Estimates for ideal, clean interfaces

{"compound": "tungsten diboride (0001) on a platinum silicide (011) substrate", "method": "ML-r²SCAN+rVV10", "work of separation [J/m²]": 4.01}